Surrogate-model predictions

film of Y2C(10-14) [R-3m] on Bi(01-12) [R-3m] / ML-estimated r2SCAN+rVV10 / work of separation 1.52 J/m²
film of K2MgH4(001) [I4/mmm] on RbSmS2(11-20) [R-3m] / ML-estimated r2SCAN+rVV10 / work of separation 0.42 J/m²
Pnma BaCu2Se2(001) on R-3c TeO3(0001) / ML-estimated r2SCAN+rVV10 / work of separation 2.49 J/m²
film of LiZnP(110) [F-43m] on P(010) [Cmce] / ML-estimated r2SCAN+rVV10 / work of separation 0.44 J/m²